| formula | theory | remark | dielectric constant κ (static) |
|---|---|---|---|
| a-Si–Al–O–N (19.1 at.% Si, 18.4 at.% Al, 55.6 at.% O and 6.9 at.% N) | ML-r2SCAN | a learned potential made the glass | 6.38 |